# Approximate values from a learned model for possibly hypothetical materials

Task: estimate the ML-r2SCAN result for BaSrNiIn6O12 (P-6).
Answer: bulk modulus B 150 GPa

Task: estimate the ML-r2SCAN result for Hf7VSb8Te7Se (Immm).
Answer: bulk modulus B 81 GPa

Q: What does ML-r2SCAN, quasi-harmonic to first order give for LaIrNiAs2 (I-4m2)?
A: The direction-averaged linear expansion coefficient αL(300 K) computed with the r2SCAN functional is 12.1 ×10⁻⁶ K⁻¹.

Q: What does ML-r2SCAN give for the (101) IrSi29C40 surface (Pm)?
A: The surface formation energy is 2.33 J/m².